ML estimates for materials that may not exist:

amorphous Sb45Sn55 by ML-r2SCAN+rVV10 (remark: a learned potential made the glass) => formation energy per atom (E_form) 0.11 eV/atom
a-Si0.45P0.55 by ML-r2SCAN+rVV10 (remark: a learned potential made the glass) => Young's modulus E 64 GPa